Machine-learning estimates for known or invented materials (not first-principles results)

ML-r2SCAN+rVV10 run on amorphous SrSiSnOx (Sr:Si:Sn = 48:43:9) (remark: a learned potential made the glass) finished: formation energy E_f = -3.05 eV atom⁻¹
ML-r2SCAN+rVV10 run on amorphous Zr-Hf-Lu-Si-O-N (cation ratio Zr:Hf:Lu:Si = 42:37:11:10, N/(N+O) = 0.29) (remark: a learned potential made the glass) finished: density = 7.36 g/cc
ML-r2SCAN run on VNi2 on GaSb(001) finished: interface energy = 0.83 J m⁻²
ML-DD-RSH-CAM with spin-orbit coupling run on lanthana (La2O3) (Fd-3m, cubic) finished: predicted bandgap = 6.38 eV
ML-HSE06 + spin-orbit coupling run on Al0.25Ga0.75As0.9375Sb0.0625/Ge, strained to GaP0.9375Sb0.0625 (001) (remark: this method failed a lab check) finished: CBM of the second layer relative to the first layer = -0.13 eV
ML-r2SCAN run on Sc4TiNb3GaO17 (C2/c) finished: heat of formation = -3.26 eV atom⁻¹
ML-r2SCAN run on amorphous InSnAlGaOx (In:Sn:Al:Ga = 40:28:22:10) (remark: a learned potential made the glass) finished: total dielectric constant (electronic + ionic) = 13.8
ML-r2SCAN with HSE06 band edges run on AuAsO4 (C2/c), C on As's site (remark: further charges may be stable) finished: (0/−) level relative to the valence band maximum = 1.73 eV
ML-r2SCAN+rVV10 run on bilayer CrTe2 (remark: this method failed a lab check) finished: reversible work of separation per unit interface area = 0.509 J m⁻²
ML-r2SCAN run on Hf6IrN4 (Cmcm, orthorhombic), Vac_N^{0} center, N-rich finished: E_form = 3.54 eV
ML-r2SCAN with HSE06's shift run on amorphous PbScLuOx (Pb:Sc:Lu = 63:24:13) (remark: a learned potential made the glass; this method failed a lab check) finished: predicted optical band gap Eg from the Tauc plot = 2.79 eV
ML-r2SCAN+rVV10 run on amorphous In–Ag–As–Se (11 at.% In, 6 at.% Ag, 4 at.% As and 79 at.% Se) (remark: a learned potential made the glass) finished: density = 4.98 g/cc